Surrogate-model predictions

SrN$_6$(011) with a cubic GeTe(110) overlayer by ML-predicted r²SCAN+rVV10 => work of separation 0.38 J/m²